ML estimates for materials that may not exist (not simulated directly)

According to ML-r²SCAN+D4, Al11Ga4Cu57 (I-4) has a B_0 of 150 GPa.

At the ML-r²SCAN+U level, NaCoW2S8 (P2/c) shows an effective mass of electrons of 2.37 m_0.

At the ML-DFT-r2SCAN level, the (100) surface of CaCu6Ni3O10 (Immm) shows an ionization energy of 4.54 eV.

According to ML-DFT-r2SCAN, Mg8CoAl15O32 (R-3m) has an effective mass of electrons of 7.1 m_0.

According to ML-DFT-r2SCAN, BaMgZnS3 (Cmcm) (remark: without LO-TO splitting) has a highest phonon wavenumber at q = 0 (without LO–TO splitting) of 351 cm⁻¹.

At the ML model of an optimally tuned hybrid with spin-orbit coupling level, RbScO2 (P2_12_12_1) shows an estimated band gap of 6.54 eV.

According to ML-DFT-r2SCAN, the (11-20) surface of Si12Mo3N (P-62m) has a WF of 4.55 eV.

According to ML-DFT-r2SCAN, Mg3Co2Ru (P-3m1) has a B_0 of 86 GPa.

According to ML-r²SCAN with HSE06 band edges, the point defect Ca_Pr in orthorhombic praseodymium borate (remark: further charges may be stable; 4f levels left out) has a (+/0) level relative to the valence band maximum of 0.63 eV.

At the ML-r²SCAN+rVV10 with HSE06 band edges level, the cubic ZrO2(110)/CaMg2Sb2(0001) interface shows a barrier height for holes going from ZrO2 to CaMg2Sb2 of -4.08 eV.

According to ML-DFT-r2SCAN, Ca2SnMoO6 (P2_1/c) has a B_0 of 172 GPa.

According to ML-r²SCAN+rVV10, Hf0.74Mg0.26O1.74 glass (remark: a learned potential made the glass) has a modulus of elasticity of 147 GPa.